glassy (SrO)0.518(SiO2)0.277(Y2O3)0.139(Ta2O5)0.066; ML-DFT-r2SCAN (remark: a learned potential made the glass); estimated energy gap including band tails: 4.1 eV
La2AgCl8 (P-3c1, No. 165); ML-DFT-r2SCAN; hole effective mass mp*: 7 m0
Pt3Zn2 (Cmcm), (110) surface; ML-RPBE; hydrogen adsorption energy calculated with the RPBE functional: -0.3 eV
Ru2MnGe (Fm-3m, No. 225), Ru–Mn antisite pair, charge: 0; ML-DFT-r2SCAN; close anti-site pair energy: 0.6 eV
amorphous Al0.9Tm0.1O1.5 on GaN; ML-r²SCAN with hybrid band edges (remark: a learned potential made the glass; this method failed a lab check; 4f levels left out); band offset CBM(Al0.9Tm0.1O1.5) − CBM(GaN): 2.5 eV
PdCu2 (I4/mmm, No. 139); ML-DFT-r2SCAN; formation enthalpy: -0.1 eV atom⁻¹
junction between Y0.5Bi0.5Ga0.25Lu0.75O3 and NaTa0.25Sb0.75O3, pseudomorphic on SrTiO3(001); an ML model of a dielectric-dependent hybrid + spin-orbit coupling (remark: this method failed a lab check); band offset VBM(Y0.5Bi0.5Ga0.25Lu0.75O3) − VBM(NaTa0.25Sb0.75O3): 1.9 eV
monolayer MoSSe (Se side down) on Pb(100); ML-r²SCAN+rVV10 with HSE06 band edges (remark: this method failed a lab check); φBn: 0.6 eV
Tl3AuCr2(SO4)6 (P-1); ML-r²SCAN, quasi-harmonic to first order; αV/3 at room temperature (r2SCAN): 17 ppm/K
Na2Co(SO4)2 (P2_1/c, No. 14); ML-r²SCAN+U and HSE06; total (electronic + ionic) dielectric constant: 6.2
melt-quenched amorphous Ga71Ba29; ML-DFT-r2SCAN (remark: a learned potential made the glass); formation energy per atom: -0.3 eV atom⁻¹
amorphous Fe44B35Co10Ta11; ML-DFT-r2SCAN (remark: a learned potential made the glass); formation energy per atom: -0.1 eV atom⁻¹